Estimates, from a fitted model

For each compound: ML-estimated hardness [GPa]; ML-estimated formation energy [eV/atom]; ML-estimated thermal conductivity [W/(m K)]
NdAgO2: 4.1 -2.37 4.73
Nd0.8Gd0.2: 0.55 -0.06 8.6
Sr3CaSi2: 2.1 -0.47 1.31
As12S (R-3m, No. 166): 2.0 -0.02 3.81
TiAl0.679N0.291O0.23: 7.4 -1.36 4.98
Ba0.8Yb1.2ZnBi2: 1.8 -0.79 0.82
ZrSi3 (I4/mmm, No. 139): 9 -0.54 32.2
Ta0.87Zr0.13C: 23 -0.77 36.7
Gd3Si2: 4.5 -0.80 2.27
C12S: 25 0.09 49.2
Ti4.896Si2.984Al0.084Tl0.036: 13 -0.77 10.3
Co0.96Mo0.04: 2.1 0.03 54
NiAsO: 9 -0.83 20.5
Ti0.83Ta0.17C: 30 -0.95 37.0
CrNiMnFe: 2.4 -0.07 18.5
FeTa2: 11 -0.10 17.8
Cr1.24Au3.76: 1.9 -0.03 27.3
Br0.67S1.5Se0.5: 0.61 -0.07 1.26
Rh7C3: 6.9 0.01 18.0
Mn3La11Si18: 6.5 -0.75 2.15
In2Ba: 1.8 -0.50 2.73
Re2Y: 9 -0.19 13.7
B4GdV: 18 -0.73 12.8
YbSn2: 1.5 -0.61 19.4